trigonal CaIr2P2(10-10)/monoclinic Ga2O3(100) junction / ML-r²SCAN+rVV10 with HSE06 band edges / valence band offset ΔE_v (positive if lower in Ga2O3) 3.94 eV
cubic LiBr(100)/cubic BaSnO3(110) junction / ML-r²SCAN+rVV10 with HSE06 band edges / valence band offset ΔE_v (positive if lower in BaSnO3) 0.85 eV
cubic SiC2N4(110)/cubic CdTe(110) junction / ML-r²SCAN+rVV10 with HSE06 band edges / valence band offset ΔE_v (positive if lower in CdTe) -1.79 eV
α-Li3N(11-20)/cubic TiPtSn(110) junction / ML-r²SCAN+rVV10 with HSE06 band edges / valence band offset ΔE_v (positive if lower in TiPtSn) -1.17 eV
rhombohedral RbLaS2(0001)/tetragonal Ba2ZnN2(001) junction / ML-r²SCAN+rVV10 with HSE06 band edges / valence band offset ΔE_v (positive if lower in Ba2ZnN2) -1.69 eV
cubic MgSe(100)/trigonal SiO2(01-11) junction / ML-r²SCAN+rVV10 with HSE06 band edges / valence band offset ΔE_v (positive if lower in SiO2) 3.13 eV
cubic Cs2TeCl6(110)/monoclinic As2Te3(001) junction / ML-r²SCAN+rVV10 with HSE06 band edges / valence band offset ΔE_v (positive if lower in As2Te3) -2.18 eV
monoclinic Lu2SiO5(11-1)/orthorhombic MgB4(100) junction / ML-r²SCAN+rVV10 with HSE06 band edges / valence band offset ΔE_v (positive if lower in MgB4) -4.85 eV
hexagonal YCuO2(10-10)/monoclinic Ba3As14(010) junction / ML-r²SCAN+rVV10 with HSE06 band edges / valence band offset ΔE_v (positive if lower in Ba3As14) -0.75 eV
monoclinic ZnAs2(100)/tetragonal WO3(001) junction / ML-r²SCAN+rVV10 with HSE06 band edges / valence band offset ΔE_v (positive if lower in WO3) 2.11 eV
cubic SrS(100)/monoclinic ZnV2O6(10-1) junction / ML-r²SCAN+rVV10 with HSE06 band edges / valence band offset ΔE_v (positive if lower in ZnV2O6) 2.28 eV
rhombohedral BaTiO3(11-20)/zircon-type TaBO4(100) junction / ML-r²SCAN+rVV10 with HSE06 band edges / valence band offset ΔE_v (positive if lower in TaBO4) -0.30 eV